Q: What does ML-r²SCAN+rVV10 give for Sc2Sr2Pt in C2/m?
A: The predicted band gap is 0.00 eV.

Task: estimate the ML-r²SCAN+rVV10 with HSE06 band edges result for the δ-ZnCl$_2$(110)/β-Ba$_2$TiO$_4$(010) heterointerface.
Answer: valence offset (film less substrate) -1.40 eV

Task: estimate the ML model of the study of a defect (r²SCAN, against HSE06's band edges) result for Sn on the Ga site in monoclinic ordered AgGaSe$_{1.5}$S$_{0.5}$ in C2 (remark: further charges may be stable).
Answer: defect's formation energy in mid-gap, under the growth that favours it 0.46 eV

Q: What does ML-r²SCAN with HSE06 band edges give for Mn on the Cu site in monoclinic ordered CuGa$_{0.5}$Al$_{0.5}$SeS in C2 (under the most favorable growth conditions for the defect) (remark: further charges may be stable)?
A: The formation energy with Fermi level in mid gap is 0.39 eV.

Task: estimate the ML-r²SCAN+D3 result for amorphous Sb9Si6Te74S11 (remark: a learned potential made the glass).
Answer: predicted gap without tail states 0.98 eV

Task: estimate the ML model of a learned potential result for amorphous Al63Sr32Si5 oxide.
Answer: density 3.40 g/cm³

Q: What does ML-r²SCAN+rVV10 give for the (51-5) surface plane of monoclinic TlPHS$_3$ in C2/m?
A: The surface energy is 0.22 J/m2.

Q: What does ML-r²SCAN+rVV10 give for the (0001) surface plane of trigonal Zr$_5$K$_4$O$_{12}$ in P-3m1?
A: The ionization potential is 4.79 eV.

Q: What does ML-r²SCAN give for amorphous SiO$_2$/HfO$_2$ with a mixed-oxide dipole layer (75% Sm, 25% Ba) (remark: a learned potential made the glass; this method failed a lab check; the HfO2 is largely crystalline)?
A: The threshold shift is -0.791 V.

Task: estimate the ML-r²SCAN result for Ni3PtGa3Al in P-3m1.
Answer: plasma frequency 6.04 eV

Q: What does ML-r²SCAN, from the Fermi surface give for Ta4Si6TeAs in R-3m?
A: The mean plasma frequency is 3.09 eV.

Task: estimate the ML-r²SCAN result for rhombohedral Al$_5$Fe$_{12}$Dy$_2$ in R3m.
Answer: bulk modulus 115 GPa

Task: estimate the ML-r²SCAN+rVV10 result for the (010) surface plane of monoclinic Si$_3$AgC$_2$N$_7$ in Cc.
Answer: surface energy 1.35 J/m2

Task: estimate the ML-r²SCAN+rVV10 result for single-layer GaS in contact with Mg(10-10).
Answer: unrelaxed work of separation 0.28 J/m²

Q: What does ML-r²SCAN+rVV10 with HSE06 band edges give for AlB2-type YSi$_2$(10-11) deposited on orthorhombic MoO$_3$(100) (remark: this method failed a lab check)?
A: The electron barrier is 0.24 eV.

Task: estimate the ML-r²SCAN result for a neutral Ge vacancy in tetragonal MgCu$_2$GeSe$_4$ in I-42m (at the Ge-rich extreme).
Answer: formation energy 2.85 eV

Task: estimate the ML-r²SCAN+rVV10 with HSE06 band edges result for hexagonal Be(0001) deposited on β-Zr$_2$N$_2$S(0001) (remark: this method failed a lab check).
Answer: electron barrier -0.16 eV

Task: estimate the ML-HSE06 + spin-orbit coupling result for the In$_x$Ga$_{1-x}$As (x = 0.5625)–In$_x$Al$_{1-x}$P (x = 0.1875) heterointerface on a (001) InP substrate (remark: this method failed a lab check).
Answer: electron barrier from the first layer into the second 0.44 eV

Task: estimate the ML-r²SCAN result for monoclinic AgZnF$_5$ in C2/c.
Answer: hole mass 1.31 m_e

Task: estimate the ML-r²SCAN result for hexagonal SrK$_6$O$_4$ in P6$_3$mc.
Answer: hole mass 11.3 m_e

Q: What does ML-HSE give for Zn3Al2(SeO3)6 in I213?
A: The predicted band gap is 5.56 eV.

Q: What does ML-r²SCAN+rVV10 with HSE06 band edges give for the orthorhombic BaI$_2$(100)/cubic Si(100) heterointerface, coincidence cell 3?
A: The valence offset (film less substrate) is -1.94 eV.

Q: What does ML-r²SCAN give for dilute-limit La incorporation in W?
A: The heat of solution from its element is 4.82 eV.

Q: What does ML-r²SCAN+rVV10 with HSE06 band edges give for hexagonal Ru(10-11) deposited on tetragonal SnO$_2$(100) (remark: this method failed a lab check)?
A: The electron barrier is -0.04 eV.

Q: What does ML-r²SCAN give for a neutral Li vacancy in tetragonal RaLiPo$_2$ in P4/nmm (at the Li-rich extreme)?
A: The formation energy is 1.88 eV.

Q: What does ML-r²SCAN+rVV10 with HSE06 band edges give for the tetragonal CdZnTe$_2$(100) [zincblende (110)]/orthorhombic CsO(010) heterointerface?
A: The valence offset (film less substrate) is -0.41 eV.

Q: What does ML-r²SCAN+U give for the (100) surface plane of cubic WMnZn$_2$O$_6$ in Fm-3m?
A: The ionization potential is 5.05 eV.

Q: What does ML-HSE give for F on the O site in orthorhombic BaCO$_3$ in Pnma (remark: further charges may be stable)?
A: The transition level above valence band (+1/0) is 3.46 eV.

Task: estimate the ML-r²SCAN+rVV10 result for monoclinic Sn$_4$Ti$_7$ in C2/m.
Answer: shear modulus 55 GPa

Q: What does ML-r²SCAN+rVV10 give for a cubic SnTe(110)/monoclinic HfSe$_3$(001) junction (remark: this method failed a lab check)?
A: The work of separation is 0.33 J/m².

Task: estimate the ML-r²SCAN+rVV10 result for the (121) surface plane of orthorhombic C$_4$H$_{10}$N$_2$O$_2$ in Pnma.
Answer: ionization potential 5.85 eV

Task: estimate the ML-r²SCAN+D4 result for orthorhombic Sb$_2$S$_3$ in Pnma.
Answer: bulk modulus 25.4 GPa